Rough figures, taken from calculations and perturbed at random.

Note on substitutional P on Si site 1 (2 Ti, 1 Ge and 3 Si neighbors) in plane 1 of the amorphous Ti0.50(Si,Ge)0.50/Si0.5Ge0.5 interface (sample 4): segregation energy from the bulk with approximate r²SCAN (Ansatz, unrelaxed, k points: 2) is about -0.81 eV.
According to approximate HSE06 with spin–orbit coupling, the segregation energy from the bulk for the selenium interstitial at site 3 (2 Hf and 5 Si neighbours) in an amorphous Hf0.50Si0.50 contact layer on silicon (sample 4) equals about -0.6 eV.
The short answer is that the approximate r²SCAN (VASP, relaxed) segregation energy from the bulk for P for Si in plane 3 (site 2, with 1 Ge and 3 Si as neighbours) at a contact of amorphous Ti0.50(Si,Ge)0.50 on Si0.5Ge0.5, sample 4 is about -0.2 eV.
Approximate r²SCAN (Ansatz, on VASP's structure, k points: 4, spin orbit: False) segregation energy from the bulk for substitutional Sn on Si site 1 (3 Ti, 2 Ge and 1 Si neighbors) in plane 1 of the amorphous Ti0.62(Si,Ge)0.38/Si0.5Ge0.5 interface (sample 3): -0.5 eV.
